Rough figures, taken from calculations and perturbed at random

formula & system & functional & remark & (+1/-1) level measured from the valence band maximum [eV] \\
\hline
α-Al2O3 & nearest-neighbor pair of a Cu interstitial and La on the Al site & approximate HSE06 & the host may rearrange around La_Al–Cu_i(-1) & 6.44 \\